| crystal | symmetry | system | method | remark | result |
|---|---|---|---|---|---|
| gadolinium disilicide/β-Ga2O3 (100) interface | - | - | ML-r2SCAN meta-GGA | - | interface energy -2.8 J/m² |
| monoclinic Ti3Cu7 intermetallic | C2/m, monoclinic | (001) surface plane | an ML model of the study of adsorption in HSE06+D4 (starting from r2SCAN's structures) | - | adsorption energy of N by HSE06+D4 -1.4 eV |
| triclinic C2H9N4RbO3S | P-1, triclinic | - | ML-r2SCAN and r2SCAN+rVV10 | - | electronic permittivity 2.6 |
| Fm-3m gold (111) on a R-3m NaInS2 (10-14) substrate, lattice match 3 | - | - | ML-r2SCAN+rVV10 with HSE06 band edges | this method failed a lab check | electron barrier 0.9 eV |